Properties predicted by machine learning for known or invented materials (not calculations).

Task: estimate the ML-r²SCAN result for the Ni-Ag compound Ni₃Ag in Pm3̄m, cubic.
Answer: mean linear CTE at 300 K 13.9 10⁻⁶/K

Q: What does ML-r²SCAN give for the (112̄0) face of AgMgYTeSe₂ in R3m, rhombohedral?
A: The surface energy γ is 0.48 J/m^2.

Q: What does ML-r²SCAN give for the sodium aluminum platinum oxide NaAlPtO₄ in Pmmn, orthorhombic?
A: The rigidity modulus is 57 GPa.

Task: estimate the ML-r2SCAN+rVV10 result for the titanium zirconium carbide TiZrC₂ in P4/mmm, tetragonal.
Answer: estimated energy band gap 0.00 eV